Estimates for ideal, clean interfaces

At the ML-predicted r2SCAN+rVV10 level, Pm-3m Po(100) on Fm-3m Yb(111) shows a work of separation of 1.73 J/m².

According to ML-predicted r2SCAN+rVV10, tetragonal MoO₂(100) grown on hexagonal YGa₂(101̄1) has a work of separation of 1.69 J/m².

According to ML-predicted r2SCAN+rVV10, CsCl-type PrHg(110) grown on cubic PtSn₂(110) has a work of separation of 1.9 J/m².

According to ML-predicted r2SCAN+rVV10, P42/mnm CoGa3(100) on Fm-3m BaO(100) (remark: this method failed a lab check: work of separation) has a work of separation of 1.05 J/m².

According to ML-predicted r2SCAN+rVV10, tetragonal NbAs(001) grown on cubic BaSe(100) (remark: this method failed a lab check: work of separation) has a work of separation of 1.27 J/m².

According to ML-predicted r2SCAN+rVV10, I41md NbP(001) on Pbam Ca2SnO4(101) (remark: this method failed a lab check: work of separation) has a work of separation of 2.14 J/m².

According to ML-predicted r2SCAN+rVV10, the Cu(111)/ZrO₂(210) (polar orthorhombic hafnia type) interface (remark: this method failed a lab check: a work of adhesion's change between two substrates) has a work of separation of 1.12 J/m².

At the ML-predicted r2SCAN+rVV10 level, α-W(100) grown on TiSi₂(001) (Cmcm) shows a work of separation of 4.69 J/m².

At the ML-predicted r2SCAN+rVV10 level, monoclinic TaSb₂(001) grown on orthorhombic HfSi(001) shows a work of separation of 2.67 J/m².

At the ML-predicted r2SCAN+rVV10 level, cubic TaC(100) grown on tetragonal K₂MgH₄(001) (remark: this method failed a lab check: work of separation) shows a work of separation of 0.46 J/m².

At the ML-predicted r2SCAN+rVV10 level, orthorhombic PtSi(100) grown on orthorhombic Nb₃B₄(001) shows a work of separation of 4.07 J/m².

According to ML-predicted r2SCAN+rVV10, ilmenite-type CaSnO₃(011̄2) grown on hexagonal InN(112̄0) has a work of separation of 2.31 J/m².

According to ML-predicted r2SCAN+rVV10, cubic LaH₂(111) grown on cubic NiMnSb(100) has a work of separation of 2.11 J/m².

According to ML-predicted r2SCAN+rVV10, the Pd(111)/wurtzite-type AlN(112̄0) interface (remark: this method failed its lab check) has a work of separation of 2.35 J/m².

At the ML-predicted r2SCAN+rVV10 level, orthorhombic BaH₂(100) grown on cubic Cu₃NbS₄(110) shows a work of separation of 1.06 J/m².

According to ML-predicted r2SCAN+rVV10, Im-3m K(100) on Fd-3m LaRu2(100) has a work of separation of 1.07 J/m².